## Nb$_{3}$Cu$_{4}$Ge$_{2}$ (niobium copper germanide) (P$\bar{6}$2m, #189), (20$\bar{2}$1) facet
ML-r2SCAN meta-GGA results
work function: 4.40 eV

## intermetallic MnRuAl$_{2}$ (P4/mmm, #123), (001) facet
ML-r2SCAN meta-GGA results
work function: 3.70 eV

## Ta5Ge3 (I4/mcm), (312) surface
ML-r2SCAN meta-GGA results
work function: 4.20 eV

## GaPtSi$_{2}$ (gallium platinum silicide) (Cmcm, #63), (151) facet
ML-r2SCAN meta-GGA results
work function: 4.63 eV